Properties predicted by machine learning for possibly hypothetical materials

[ML-DFT (r2SCAN)] ZrPd9 [C2/m, no. 12]: reflectance at 450 nm = 58.3 %